Throughout this document, values are a machine-learned model's estimates of what the named functional would produce, not calculations or measurements. Some random noise has been added.

For the binding energy (positive if they attract) (between neutral defects) for a F–Pt defect pair (F_i–Pt_i) in rutile SnO2 (P42/mnm), the estimated HSE06 value is about 3.0 eV.
Density functional theory with estimated HSE06 puts the pair binding energy for neutral defects (> 0 is attractive) for a complex of Si on the O site and interstitial H in alpha-aluminum(III) oxide (R-3c) at 4.37 eV.
The estimated r2SCAN value of the interface segregation energy for Zn on a host lattice site located at the silicon(001)/iridium boundary (remark: an idealized interface) is about -1.8 eV.
The table lists the estimated HSE06 binding energy (positive if they attract) (between neutral defects) for the Cl–Pd complex (Cl_O–Pdᵢ) in tetragonal O₃SrTi (I4/mcm) as 0.01 eV.
For the N_{i}–N_{i} complex in monoclinic gallium oxide, the estimated HSE06 complex binding energy (neutral defects, > 0 is attractive) is about 4.0 eV.
Estimated HSE06 | an extra Cl atom on the monolayer and O substituting for S on neighbouring sites in tungsten disulfide monolayer | neutral complex binding energy | about 0.28 eV
Going by estimated r2SCAN, the interfacial segregation energy for one Ta atom in an interstitial position at the interface of silicon(111) with an overlayer of ytterbium (fcc) (remark: an idealized interface) should be -1.54 eV.
Applied to one Cr atom in an interstitial position at the interface that silicon(001) forms with La3In (remark: an idealized interface), estimated r2SCAN gives the interface segregation energy (lowest-energy interface site minus semiconductor bulk site) as -2.2 eV.
The estimated HSE06 data give the binding energy (neutral defects, > 0 is attractive) for the Zn_Si-Sn_Si complex in zinc blende SiGe (F-43m, ordered alloy) as about 0.4 eV.
For a system consisting of Li on Al's site next to interstitial Cr in zinc-blende AlAs (F-43m), the estimated HSE06 Eb for neutral pair from neutral constituents (positive means attraction) is 2.4 eV.
Next is the potassium(110)/calcium hexaboride-type lanthanum hexaboride (111) interface with 9.4 atoms of Zr per square nanometre (remark: this method has passed no lab check, and failed one on pairs that react), where estimated r2SCAN+rVV10 puts the work of adhesion (energy per area to part the interface into relaxed surfaces, leaving the impurity where the energy is lower) at 1.1 J m⁻².
